Rough figures, taken from calculations and perturbed at random.

For reference, the approximate r2SCAN with HSE06 band edges p-SBH for the HfZn2/AlGaN2 (0001) contact (remark: this method failed its lab check) is about 2.83 eV.
With the approximate hybrid DFT (HSE06) functional, the transition level ε(+/0) measured from the VBM for a complex of a Cl substitutional on C and a vanadium substitutional on Si in 4H-silicon carbide works out to 3.06 eV.
Within approximate DFT (r2SCAN), the transition level ε(3+/2+) measured from the VBM for the F-vacancy pair (FO–VO) in monoclinic hafnium oxide (P21/c) comes to 2.4 eV.
The barrier height for holes going from In0.25Ga0.75As to InAs0.3125P0.6875 obtained with approximate HSE06 + spin-orbit coupling for a Ga0.75In0.25As/InP0.6875As0.3125 heterostructure grown on InP(110) is 0.25 eV.
Going by approximate r2SCAN+rVV10 with HSE06 band edges, the barrier height for electrons going from MoTe2 to PbI2 for a PbI2/MoTe2 van der Waals heterostructure should be -1.0 eV.
Density functional theory with approximate hybrid DFT (HSE06) puts the migration barrier for 3D percolation for Cl migration by the interstitial mechanism in LiTaO3 (R3c, rhombohedral, charge -1) (remark: In r2SCAN another form that isn't compact lies up to 0.3 eV below the one that the barrier counts from) at 0.63 eV.
For the Hf-O pair (Hf_In–O_i) in bixbyite indium oxide, approximate PBE0 gives the transition level ε(2+/+) measured from the VBM as about 0.55 eV.
This section concerns a HfS2/MoS2 van der Waals heterostructure, whose barrier height for electrons going from MoS2 to HfS2 in approximate r2SCAN+rVV10 with HSE06 band edges is -0.31 eV.
Within the approximate hybrid DFT (HSE06) approximation, the shift in band alignment of Al0.25Ga0.75N with respect to GaN for Sb in place of N at the interface of Al0.25Ga0.75N on GaN(0001) (2.85×10¹⁴ per cm²) takes the value about -0.2 eV.
For the transition level ε(+/0) measured from the VBM for the C-vacancy pair (CN–VN) in wurtzite aluminum nitride (P63mc), the approximate DFT (r2SCAN) value is about 0.86 eV.
The short answer is that the approximate DFT (r2SCAN) metastable transition level ε(0/-) measured from the VBM for the Hf-vacancy pair (HfIn–VIn) in InGaZnO4 (IGZO) (P2/m, ordered alloy) (remark: Hf_In–v_In can rearrange into a lower defect) is about -0.1 eV.
The approximate r2SCAN+rVV10 with HSE06 band edges functional places the barrier height for holes going from PtSTe to Mo0.75W0.25Te2 for a W0.25Mo0.75Te2/PtSTe van der Waals heterostructure (remark: this method failed a lab check: barrier for holes) at about -0.10 eV.
The transition level ε(2+/0) measured from the VBM obtained with approximate PBE0 for the Al-F pair (AlMg–FO) in B1 magnesium oxide is about 6.44 eV.
Result for a WTe2/PbI2 van der Waals heterostructure, approximate r2SCAN+rVV10 with HSE06 band edges level, barrier height for electrons going from PbI2 to WTe2: 0.40 eV.
